Wherever a method is named below, the value is a machine-learned estimate of what it would give, not a calculation or measurement. Some random noise has been added.

Q: What is the ML-estimated DFT-r2SCAN segregation energy (dopant energy at the best interface site minus that inside the semiconductor) for Zn occupying one Si site at the interface that Si (111) forms with Zr$_2$Si (remark: an idealized interface)? A: -1.70 eV.
Estimated minimum segregation energy (interface minus semiconductor interior, at the most favourable site) for B at a site normally held by Si in the interfacial region of Sn/Si (111) (remark: an idealized interface) (ML-estimated DFT-r2SCAN): about -0.55 eV.
For Au at an interstitial site located at the Si (100)/PdGe (MnP type) boundary (remark: an idealized interface), the segregation energy (final minus initial energy as the dopant leaves the semiconductor interior for the best interface site) at the ML-estimated DFT-r2SCAN level of theory is about -2.4 eV.
Entry for the Ta (110)/AlF$_3$ (10$\bar{1}$0) interface after the addition of B at a dose of 3.3e14 cm^-2 (remark: not checked against measurements): ML-estimated DFT-r2SCAN relaxed work of separation (cost per unit area of detaching the film, with the impurity on the more favourable face) = 0.6 J m⁻².
With the ML-estimated DFT-r2SCAN functional, the relaxed separation work for the W (110)/V-terminated V$_3$Si (001) boundary decorated with F impurities at 6.9e14 cm⁻² (remark: not checked against measurements) works out to 1.17 J m⁻².
With ML-estimated DFT-HSE06, the binding energy of the complex for neutral pair from neutral constituents (positive if bound) for the nitrogen–sulfur complex (N(i)–S(Si)) in diamond cubic silicon is 1.6 eV.
The stepwise interstitial binding energy that ML-estimated DFT-HSE06 assigns to interstitial Mo attached to the SnV complex in diamond cubic silicon (remark: all defects neutral) is 2.2 eV.
The value we adopt for the ML-estimated r²SCAN+rVV10 work of adhesion (energy per area to part the interface into relaxed surfaces, leaving the impurity where the energy is lower) of the Ni (001)-on-YF$_3$ (111) interface carrying S at 6.7 atoms per nm² (remark: this method failed a lab check: a work of adhesion's change between two substrates) is 0.3 J m⁻².
Our ML-estimated r²SCAN+rVV10 estimate of the relaxed interfacial work of separation for YB$_6$ (111) covered first with 1.1e15 atoms/cm² of S and then with Sb (0001) (remark: this method has passed no lab check, and failed one on pairs that react) is 0.34 J m⁻².
Result for a single O interstitial sitting between the ScNi$_2$ film and the Ge (110) surface (remark: an idealized interface), ML-estimated DFT-r2SCAN level, interfacial dopant segregation energy: about -1.72 eV.
